compound	symmetry	theory	bulk modulus K [GPa]
Co4In5ZnAl3Sc7	No. 166	ML-r2SCAN	89
SnIrCoMg	No. 216	ML-r2SCAN	146
ZrPu3Na4S8	No. 65	ML-r2SCAN+D4	53
Ni3Cr4Mn6Sr3O20	No. 166	ML-r2SCAN+U	162
AlCoCaS4	No. 74	ML-r2SCAN	85
Ba2Mn2CrBr10	Fdd2	ML-r2SCAN+U+rVV10	25.3
SrCaGaSi3Rh4	No. 115	ML-r2SCAN	112
NiBi2O4	No. 14	ML-r2SCAN	51.6